Estimates, from a fitted model

Columns: ML-estimated band gap [eV]; ML-estimated bulk modulus [GPa]; ML-estimated formation enthalpy [eV per atom]; ML-estimated volume per atom [Å³]; ML-estimated melting point [K]
RbGa5S6 2.85 28.6 -1.08 23.9 1200
Rb3Nb9(TeO8)4 3.34 73 -2.37 15.17 1400
Sn0.9Cu0.1O2 (P42/mnm, #136) 3.45 203 -1.88 11.67 1900
Ca0.02Sn0.98O2 3.89 208 -2.01 11.89 2100
EuAl2As2 0.76 58 -0.90 24.0 1700
Sr0.01Ba2.99Ti2O5F4 3.60 78 -3.66 14.28 1500
Cs3B0.4Al0.6P2 1.76 15.9 -0.61 36.7 930
O7P2V2 2.18 88 -2.54 10.91 1500
ordered GaSi0.5Sn0.5S3 2.45 31.4 -0.78 22.9 1100
W0.3Mo0.7N2 1.53 202 -0.19 11.29 1700
Cs8KMn2Sb4Cl25 2.74 17.8 -1.69 31.6 860
InSn2BiS5 1.11 35.9 -0.52 24.3 1000
NiMnCr4O8 2.59 200 -2.21 10.47 2200
Zn0.8Mn0.2O 3.12 133 -1.85 12.32 1900
Sb6Te10Al 0.46 36.0 -0.21 31.5 810
Ag2HgSiTe4 0.90 39.4 -0.14 30.2 910
CrHgCu2S4 1.07 71 -0.48 19.45 1200
Ag2Mo3Se3O16 2.84 45.4 -1.32 13.96 860
BaLi2SnO4 4.31 78 -2.38 13.50 1700
TeRhCl 1.06 43.2 -0.61 22.8 1000
Si0.6Ge0.4C 2.70 215 -0.17 10.98 2300
BaIn2Fe2O7 (P42/mnm, #136) 2.10 146 -2.06 13.22 1800
Cu0.994Bi0.006O 1.42 114 -0.78 10.52 1400
C4Br3N5O3 3.55 8.8 0.10 17.54 360